Surrogate-model predictions

We ran surrogate r2SCAN+rVV10 on Fm-3m Pd(111) on Pnma LaBO3(100) (remark: this method failed a lab check: work of separation) and found that its separation work is 1.19 J m-2.